Output of a DFT surrogate for real and hypothetical materials

We ran ML-r²SCAN+rVV10 on Cu₂CdSnTe₄ (101) [I4̄2m] with an YAlO₃ (001) [Pnma] overlayer and found that its interfacial dipole energy is -0.55 eV.
We ran ML-r²SCAN+rVV10 on SiC (100) [F4̄3m] with a ZnO (101̄0) [P6₃mc] overlayer and found that its interfacial dipole energy is -1.66 eV.
When P-3m1 Sc2C(01-11) on C2/m Sb2AsS2(20-1) is calculated with ML-r²SCAN+rVV10, the interfacial dipole energy is -1.04 eV.
When ZrO₂ (111̄) [P2₁/c] with a BaSrTi₂O₆ (100) [I4mm] [perovskite (110)] overlayer is calculated with ML-r²SCAN+rVV10, the interfacial dipole energy is -0.71 eV.
When AlAs (110) [F4̄3m] with a KMgF₃ (100) [Pm3̄m] overlayer is calculated with ML-r²SCAN+rVV10, the interfacial dipole energy is -1.43 eV.
We ran ML-r²SCAN+rVV10 on CaIn₂P₂ (101̄2) [P6₃/mmc] with a CaSe (100) [Fm3̄m] overlayer, coincidence cell 4 and found that its interfacial dipole energy is -0.96 eV.
We ran ML-r²SCAN+rVV10 on SrF₂ (110) [Fm3̄m] with a CdSe (100) [F4̄3m] overlayer and found that its interfacial dipole energy is 1.34 eV.
We ran ML-r²SCAN+rVV10 on Im-3m Nb(111) on P63mc BeO(10-10) and found that its interfacial dipole energy is 0.52 eV.
When Bi₂SiO₅ (100) [Cmc2₁] with a GaSb (110) [F4̄3m] overlayer is calculated with ML-r²SCAN+rVV10, the interfacial dipole energy is -0.27 eV.
When ZrOS (100) [P2₁3] with a ZnSe (110) [F4̄3m] overlayer is calculated with ML-r²SCAN+rVV10, the interfacial dipole energy is 0.96 eV.
We ran ML-r²SCAN+rVV10 on P-43m Cu3VSe4(110) on Fm-3m Ba2MgWO6(110) and found that its interfacial dipole energy is 0.60 eV.
We ran ML-r²SCAN+rVV10 on Pn-3m Cu2O(110) on P42/mnm MgSb2O6(001), fit 2 and found that its interfacial dipole energy is -1.22 eV.
When CdSe (110) [F4̄3m] with a TiAl (110) [P4/mmm] overlayer is calculated with ML-r²SCAN+rVV10, the interfacial dipole energy is -0.26 eV.
When AlP (100) [F4̄3m] with a NbB₂ (101̄1) [P6/mmm] overlayer, coincidence cell 4 is calculated with ML-r²SCAN+rVV10, the interfacial dipole energy is -0.95 eV.
When TiNiSn (100) [F4̄3m] with a Ni₃N (0001) [P6₃22] overlayer is calculated with ML-r²SCAN+rVV10, the interfacial dipole energy is 1.18 eV.
When CuInSe₂ (110) [I4̄2d] with a GaS (0001) [P6₃/mmc] overlayer, coincidence cell 2 is calculated with ML-r²SCAN+rVV10, the interfacial dipole energy is -0.09 eV.
When Fm-3m NbN(100) on P-3m1 SnSe2(0001) is calculated with ML-r²SCAN+rVV10, the interfacial dipole energy is -2.34 eV.
We ran ML-r²SCAN+rVV10 on Ge (110) [Fd3̄m] with a ZnS (110) [F4̄3m] overlayer and found that its interfacial dipole energy is -0.09 eV.
We ran ML-r²SCAN+rVV10 on GeTe (112̄0) [R3m] with a Li₂PdO₂ (001) [Immm] overlayer and found that its interfacial dipole energy is -0.63 eV.
We ran ML-r²SCAN+rVV10 on SrBiO₃ (101̄) [P2₁/c] with a CdS (0001)A [P6₃mc] overlayer and found that its interfacial dipole energy is 0.76 eV.
We ran ML-r²SCAN+rVV10 on GeO₂ (110) [P4₂/mnm] with a HfPdSn (110) [F4̄3m] overlayer and found that its interfacial dipole energy is -1.47 eV.
When TmOI (001) [P4/nmm] with a NaBr (100) [Fm3̄m] overlayer is calculated with ML-r²SCAN+rVV10, the interfacial dipole energy is 0.13 eV.
When SrTe (100) [Fm3̄m] with a Cr₂AlC (0001) [P6₃/mmc] overlayer is calculated with ML-r²SCAN+rVV10, the interfacial dipole energy is 2.18 eV.
We ran ML-r²SCAN+rVV10 on BP (110) [F4̄3m] with an Y₆WO₁₂ (011̄2) [R3̄] overlayer and found that its interfacial dipole energy is -2.39 eV.